{"formula": "Na2HgRuF8", "sg": "No. 65", "xc": "ML-HSE06", "estimated energy band gap [eV]": 2.74}